{"formula": "Rh4Si3Sb", "sg": "Pm", "xc": "ML-DFT (r2SCAN)", "σ_abs/V for a small spherical nanoparticle in water at λ = 400–700 nm [μm²/μm³]": 9}